Approximate values from a learned model for materials that may not exist

## 1L-GaS/ZrTe<sub>2</sub>
ML-r2SCAN+rVV10 with HSE06 band edges results
remark: this method failed a lab check
barrier height Φ<sub>Bn</sub>: 1.41 eV

## 1L-WS<sub>2</sub>/TiS<sub>2</sub>
ML-r2SCAN+rVV10 with HSE06 band edges results
remark: this method failed a lab check
barrier height Φ<sub>Bn</sub>: 1.90 eV

## 1L-ZrSe<sub>2</sub>/Fe (110)
ML-r2SCAN+rVV10 with HSE06 band edges results
remark: this method failed a lab check
barrier height Φ<sub>Bn</sub>: 0.31 eV

## 1L-MoSSe (Se side down)/In (101)
ML-r2SCAN+rVV10 with HSE06 band edges results
remark: this method failed a lab check
barrier height Φ<sub>Bn</sub>: 0.55 eV

## monolayer PtS2 on NbN(100)
ML-r2SCAN+rVV10 with HSE06 band edges results
remark: this method failed a lab check
barrier height Φ<sub>Bn</sub>: 0.89 eV

## 1L-ZrSe<sub>3</sub>/RuAl (110)
ML-r2SCAN+rVV10 with HSE06 band edges results
remark: this method failed a lab check
barrier height Φ<sub>Bn</sub>: 0.17 eV

## monolayer BiOCl on Ru(10-10)
ML-r2SCAN+rVV10 with HSE06 band edges results
remark: this method failed a lab check
barrier height Φ<sub>Bn</sub>: -0.29 eV

## 1L-MoSSe (Se side down)/Pb (110)
ML-r2SCAN+rVV10 with HSE06 band edges results
remark: this method failed a lab check
barrier height Φ<sub>Bn</sub>: 0.55 eV

## 1L-GaSe/Ta<sub>2</sub>Se
ML-r2SCAN+rVV10 with HSE06 band edges results
remark: this method failed a lab check
barrier height Φ<sub>Bn</sub>: 0.50 eV

## 1L-PbI<sub>2</sub>/PdBi<sub>2</sub>
ML-r2SCAN+rVV10 with HSE06 band edges results
remark: this method failed a lab check
barrier height Φ<sub>Bn</sub>: -0.31 eV

## monolayer WS2 on Y(0001)
ML-r2SCAN+rVV10 with HSE06 band edges results
remark: this method failed a lab check
barrier height Φ<sub>Bn</sub>: 0.57 eV

## 1L-Sb<sub>2</sub>Te<sub>3</sub>/AuAl<sub>2</sub> (111)
ML-r2SCAN+rVV10 with HSE06 band edges results
remark: this method failed a lab check
barrier height Φ<sub>Bn</sub>: -0.37 eV

## monolayer PbI2 on NbS2
ML-r2SCAN+rVV10 with HSE06 band edges results
remark: this method failed a lab check
barrier height Φ<sub>Bn</sub>: 1.93 eV

## monolayer PbI2 on Ru(10-10)
ML-r2SCAN+rVV10 with HSE06 band edges results
remark: this method failed a lab check
barrier height Φ<sub>Bn</sub>: 0.20 eV

## 1L-MoSSe (Se side down)/RhTe<sub>2</sub>
ML-r2SCAN+rVV10 with HSE06 band edges results
remark: this method failed a lab check
barrier height Φ<sub>Bn</sub>: 1.19 eV

## 1L-WSSe (Se side down)/Pd (111)
ML-r2SCAN+rVV10 with HSE06 band edges results
remark: this method failed a lab check
barrier height Φ<sub>Bn</sub>: 1.27 eV

## 1L-InSe/Ru (10-10)
ML-r2SCAN+rVV10 with HSE06 band edges results
remark: this method failed a lab check
barrier height Φ<sub>Bn</sub>: 1.02 eV

## 1L-ZrS<sub>3</sub>/As (0001)
ML-r2SCAN+rVV10 with HSE06 band edges results
remark: this method failed a lab check
barrier height Φ<sub>Bn</sub>: 0.16 eV

## 1L-MoSi<sub>2</sub>N<sub>4</sub>/Ag (111)
ML-r2SCAN+rVV10 with HSE06 band edges results
remark: this method failed a lab check
barrier height Φ<sub>Bn</sub>: 0.12 eV

## 1L-ZrS<sub>3</sub>/Ir (111)
ML-r2SCAN+rVV10 with HSE06 band edges results
remark: this method failed a lab check
barrier height Φ<sub>Bn</sub>: 0.26 eV

## 1L-ZrSe<sub>2</sub>/WSi<sub>2</sub> (110)
ML-r2SCAN+rVV10 with HSE06 band edges results
remark: this method failed a lab check
barrier height Φ<sub>Bn</sub>: 0.30 eV

## monolayer WSSe (Se side down) on HfTe2
ML-r2SCAN+rVV10 with HSE06 band edges results
remark: this method failed a lab check
barrier height Φ<sub>Bn</sub>: 1.53 eV

## monolayer BiOI on As(0001)
ML-r2SCAN+rVV10 with HSE06 band edges results
remark: this method failed a lab check
barrier height Φ<sub>Bn</sub>: -0.18 eV

## 1L-InSe/Pt (100)
ML-r2SCAN+rVV10 with HSE06 band edges results
remark: this method failed a lab check
barrier height Φ<sub>Bn</sub>: 0.64 eV